Within ML-DFT-r2SCAN, Ni4Sc5Zn (space group #123) is found to have an E_f of -0.45 eV atom⁻¹.

Within ML-DFT-r2SCAN, F6HgK2Tl (space group #225) is found to have an E_f of -2.21 eV atom⁻¹.

GaN7Sr11 (space group #129) was studied in ML-r2SCAN+rVV10, where its E_f equals -0.74 eV atom⁻¹.

Within ML-DFT-r2SCAN, HfMoNb3Ni4 (space group #148) is found to have an E_f of -0.20 eV atom⁻¹.